# Output of a DFT surrogate for possibly hypothetical materials (not first-principles results)

[ML-DFT-r2SCAN] PdV3O6 (P-1): square root of the mean-square Fermi velocity = 1.3 ×10⁵ m/s
[ML-DFT-r2SCAN] monoclinic IrZrSe (#11): square root of the mean-square Fermi velocity = 3.5 ×10⁵ m/s
[ML-DFT-r2SCAN] cubic SrGe₄Si₁₂ (#204): square root of the mean-square Fermi velocity = 4.1 ×10⁵ m/s
[ML-DFT-r2SCAN] tetragonal V₃TaZr₄Te₈ (#123): square root of the mean-square Fermi velocity = 3.1 ×10⁵ m/s
[ML-DFT-r2SCAN] monoclinic Ir₂VB₂ (#11): square root of the mean-square Fermi velocity = 2.9 ×10⁵ m/s
[ML-DFT-r2SCAN] triclinic Al₂Zr₆Mg₂C₉ (#1): square root of the mean-square Fermi velocity = 3.9 ×10⁵ m/s
[ML-DFT-r2SCAN] PtAg2Au3 (P21/m): square root of the mean-square Fermi velocity = 9 ×10⁵ m/s
[ML-DFT-r2SCAN] Ti4Mn3Cu (Pmmm): square root of the mean-square Fermi velocity = 3.5 ×10⁵ m/s